compound; space group; theory; shear modulus [GPa]
In2Nb3TiC2; P3m1; ML-r2SCAN; 104
Sc4Cu4SiPdSe12; P3m1; ML-r2SCAN; 23
Pt6Ga2SrBa; P1; ML-r2SCAN; 36
Ca2PtIr4Ge3; P-4m2; ML-r2SCAN; 51
GaSeI; I41/a; ML-r²SCAN+rVV10; 10
Ca4SnAs4; P-421c; ML-r²SCAN+rVV10; 26
Pt2Co2GeSi; P4mm; ML-r2SCAN; 52
Ra2CuScO4; P4/mmm; ML-r2SCAN; 38
Au3Bi4O12; Im-3; ML-r2SCAN; 53
WCuMgO5; P-31c; ML-r²SCAN+U+rVV10; 55
Cu2Ag3K; P6/mmm; ML-r2SCAN; 28
SnMgCl6; R-3; ML-r2SCAN; 11
CuGa6Mn8Si3; P4/mmm; ML-r2SCAN; 65
GaIn2Hf3; Cmmm; ML-r2SCAN; 61
Cu2SiO4; Fddd; ML-r²SCAN+U+rVV10; 51
RbZn2CdAg2SbI6; Pmm2; ML-r²SCAN+rVV10; 8
KHAs2O6; P21/c; ML-r2SCAN; 20
SnZn30Se21Te11; Cm; ML-r2SCAN; 26
Co2NbW; P21/m; ML-PBEsol; 94
In2Ca4Te; P-3m1; ML-r2SCAN; 16
CdRbAs; P4/nmm; ML-r2SCAN; 15
Ni8Sc25Mg21; R-3; ML-r²SCAN+rVV10; 26
AuCoU; Imma; ML-r2SCAN; 48
Ac2ZrO5; Pnma; ML-r2SCAN; 53